Rough figures, taken from calculations and perturbed at random

- monoclinic ZrO₂, Al dopant on a Zr site next to a Ge dopant on a Zr site: approximate HSE06 binding energy (positive if they attract) (Al_Zr(0) + Ge_Zr(0) → Al_Zr–Ge_Zr(0)) 0.28 eV
- 4H-SiC [P6₃mc, #186], P dopant on a Si site next to the O interstitial: approximate HSE06 binding energy (positive if they attract) (P_Si(+1) + O_i(0) → P_Si–O_i(+1)) 0.17 eV
- HfO2 [Pca21], Mg on Hf's site next to interstitial H: approximate HSE06 binding energy (positive if they attract) (Mg_Hf(-2) + H_i(+1) → Mg_Hf–H_i(-1)) 1.33 eV
- zinc blende BN, Mg dopant on a B site next to a B monovacancy: approximate HSE06 (remark: Mg_B–v_B(-4) may not be converged; Mg_B–v_B can rearrange into a lower defect) transition level below conduction band (-3/-4) 0.25 eV
- wurtzite GaN [P6₃mc, #186], Sn dopant on a Ga site next to a Sn dopant on a Ga site: approximate HSE06 binding energy (positive if they attract) (Sn_Ga(+1) + Sn_Ga(+1) → Sn_Ga–Sn_Ga(+2)) -0.85 eV
- α-quartz SiO₂ [P3₂21, #154], P dopant on a Si site next to a S dopant on an O site: approximate HSE06 binding energy (positive if they attract) (P_Si(-1) + S_O(0) → P_Si–S_O(-1)) 0.46 eV
- c-In₂O₃, C dopant on an O site next to a Zr dopant on an In site: approximate HSE06 binding energy (positive if they attract) (Fermi level at the conduction band's bottom) 0.04 eV